{"compound": "FeB7As8O32", "space_group": "P2", "method": "ML-r²SCAN+U", "distance to the next conduction band of its spin [eV]": 0.01}
{"compound": "BaYAgTe2Se", "space_group": "Cmcm", "method": "ML-r²SCAN+rVV10 and r²SCAN", "electron polaron mass [m_e]": 0.65}
{"compound": "K2CaCdAs2 (potassium calcium cadmium arsenide)", "space_group": "P-4m2", "method": "ML-r²SCAN+rVV10", "electron mass (along c) [m_e]": 0.202}
{"compound": "Na9Ce2Tl9Te12 (sodium cerium thallium telluride)", "space_group": "P1", "method": "ML-r²SCAN+rVV10", "hole density of states mass [m_e]": 9.5}